K3NpO4(O2) (P21/c)
functional: ML-r²SCAN
ε_elec from r2SCAN: 3.35